{"compound": "BiOCl(001)/Al3Sc(111) interface", "method": "ML-r2SCAN+rVV10", "remark": "this method failed a lab check", "ideal work of separation [J m⁻²]": 0.35}
{"compound": "Ce(111) on TaN-ended TaN(0001) (ε-TaN structure)", "method": "ML-r2SCAN+rVV10", "remark": "this method failed a lab check", "ideal work of separation [J m⁻²]": 3.98}
{"compound": "TiAl-terminated Ti3AlC(111)/Pt(001) interface", "method": "ML-r2SCAN+rVV10", "remark": "this method failed a lab check", "ideal work of separation [J m⁻²]": 6.24}
{"compound": "α-silicon nitride-type Si3N4(10−10)/Fe(110) interface", "method": "ML-r2SCAN+rVV10", "remark": "this method failed a lab check", "ideal work of separation [J m⁻²]": 2.99}
{"compound": "CaF2(111)/Pb(001) interface", "method": "ML-r2SCAN+rVV10", "remark": "this method failed a lab check", "ideal work of separation [J m⁻²]": 0.24}
{"compound": "C-terminated MoC(0001)/La(001) interface", "method": "ML-r2SCAN+rVV10", "remark": "this method failed a lab check", "ideal work of separation [J m⁻²]": 4.81}
{"compound": "CuZn(110) on PdSi(111) (MnP structure)", "method": "ML-r2SCAN+rVV10", "remark": "this method failed a lab check", "ideal work of separation [J m⁻²]": 2.56}
{"compound": "YVO4(110)/K(110) interface", "method": "ML-r2SCAN+rVV10", "remark": "this method failed a lab check", "ideal work of separation [J m⁻²]": 0.72}
{"compound": "WSi2(001)/Fe(110) interface", "method": "ML-r2SCAN+rVV10", "remark": "this method failed a lab check", "ideal work of separation [J m⁻²]": 4.29}
{"compound": "Ag(111) on YF3(001) (β-YF3 structure)", "method": "ML-r2SCAN+rVV10", "remark": "this method failed a lab check", "ideal work of separation [J m⁻²]": 0.53}
{"compound": "rutile-type GeO2(100)/Cd(0001) interface", "method": "ML-r2SCAN+rVV10", "remark": "this method failed a lab check", "ideal work of separation [J m⁻²]": 0.50}
{"compound": "AgMg(110) on B-ended ScB2(0001) (aluminium diboride structure)", "method": "ML-r2SCAN+rVV10", "remark": "this method failed a lab check", "ideal work of separation [J m⁻²]": 3.38}
{"compound": "Zn(0001) on Mo-ended SrMoO3(001) (cubic perovskite structure)", "method": "ML-r2SCAN+rVV10", "remark": "this method failed a lab check", "ideal work of separation [J m⁻²]": 1.16}
{"compound": "Ni(001) on BaO-ended BaZrO3(001) (cubic perovskite structure)", "method": "ML-r2SCAN+rVV10", "remark": "this method failed a lab check", "ideal work of separation [J m⁻²]": 1.17}
{"compound": "TaC(001)/Nb(110) interface", "method": "ML-r2SCAN+rVV10", "remark": "this method failed a lab check", "ideal work of separation [J m⁻²]": 3.67}
{"compound": "OsO2(110)/Cr(110) interface", "method": "ML-r2SCAN+rVV10", "remark": "this method failed a lab check", "ideal work of separation [J m⁻²]": 3.90}